Crystal; Space group; System; Functional; Result
B5 Br1 Ca2 O9; Pnn2; -; ML-r2SCAN with spin–orbit coupling; band gap Eg including spin-orbit coupling (r2SCAN) 5.88 eV
Br4 Mo1 Nb1 O2; C2/c; -; ML-r2SCAN+U; average volume per atom 24.5 A^3/atom
La1 Mg1 P3 Zn2; R3̄; at 300 K; ML-r2SCAN+rVV10; median mean free path of heat carriers 34.1 nm
DyHfGe; I4/mmm; -; ML-r²SCAN; minimum principal-axis bare plasma energy ħω_p,min 2.30 eV
Zr2Rh3Ga; P-3m1; -; ML-r²SCAN; ρ × λ (worst axis) 17.3 ×10⁻¹⁶ Ω m²
B3 Ca3 F7 O9 Pt1 Sr3; P2₁2₁2₁; -; ML-r2SCAN with spin–orbit coupling; band gap Eg including spin-orbit coupling (r2SCAN) 2.91 eV
Ba2Se6Ru5Re3O24; C2/m; -; ML-r2SCAN+U; energetic preference for ferromagnetism over the lowest-lying alternative ordering -35 meV per magnetic atom
Cr1 Li1 O8 W2; C2/c; -; ML-r2SCAN+U; magnon energy bandwidth 3.2 meV
F6 In1 Nb1; C2/m; -; ML-r2SCAN+rVV10 shifted to the HSE06 gap; optical constant n at 589 nm 1.68
AlP₀.₈₁₂₅As₀.₁₈₇₅/Al₀.₉₃₇₅Ga₀.₀₆₂₅As₀.₇₅Sb₀.₂₅ heterojunction, (001) orientation, at the in-plane lattice constant of AlAs; -; -; ML-HSE06 with spin–orbit coupling; predicted band gap Eg of AlAs₀.₁₈₇₅P₀.₈₁₂₅ 1.85 eV
Ag6 In1 Mg5; Immm; -; ML-r²SCAN; average sound velocity 2.42 km/s
Pr5Sb2O12; C2/m; -; ML-r²SCAN; width of the widest forbidden frequency range between phonon bands 7 cm^-1
C14H15BrN2O; P21; -; ML-r2SCAN+rVV10 shifted to the HSE06 gap; zero-frequency electronic birefringence Δn(0) 0.195
Be2 Ge2 K2 O7; Pnn2; -; ML-r²SCAN; hole Fröhlich coupling constant 10.8
Co2 Ni2 Zn1; I4/mmm; -; ML-r²SCAN; Fermi-level density of states 0.68 per eV per atom
At1 Bi4 O6 Rb1; P6/mmm; -; ML-r2SCAN+rVV10; predicted direct band gap with SOC 1.56 eV